Output of a DFT surrogate for known or invented materials.

* (001)-oriented Ba<sub>2</sub>LaTa<sub>3</sub>O<sub>11</sub> surface (Immm), from the bulk band edges: ML-r2SCAN meta-GGA ionization potential 5.91 eV